Machine-learning estimates, not calculations

4H-SiC (P63mc), nearest-neighbour pair of one N atom in an interstitial position and interstitial Be by ML-predicted HSE06 -> binding energy evaluated at mid-gap 2.88 eV
monoclinic HfO2 (P21/c), Ca on Hf's site next to P on O's site by ML-HSE06 -> binding energy at E_F = the conduction band's bottom -0.48 eV
α-quartz GeO2 (P3121), Ba at a site normally held by Ge immediately neighbouring an extra C atom between lattice sites by ML-predicted HSE06 -> complex binding energy, Ba_Ge(-1) + C_i(+2) → Ba_Ge–C_i(+1) 3.32 eV
crystalline InGaZnO4, with Ga and Zn ordered in rows, Mg_Zn substitution next to a Na_Zn substitution by ML-HSE06 -> fixed-charge binding energy for Mg_Zn(0) + Na_Zn(-1) → Mg_Zn–Na_Zn(-1) 0.02 eV
ZnTe, W on interstitial sites in charge state +3, zinc-blende by ML-estimated r2SCAN -> migration barrier 1.51 eV
ZrO2 (P42/nmc), Hf(Zr) diffusing via V(Zr) in charge state -4, tetragonal by surrogate r2SCAN -> hopping barrier for long-range diffusion 3.24 eV
β-Ga2O3, La on Ga's site next to Sc on Ga's site by surrogate HSE06 -> equilibrium binding energy at the host's own trapped hole's level 0.11 eV
wurtzite AlN, C_Al-Na_Al complex by estimated HSE06 -> complex binding energy, C_Al(+1) + Na_Al(0) → C_Al–Na_Al(+1) 1.44 eV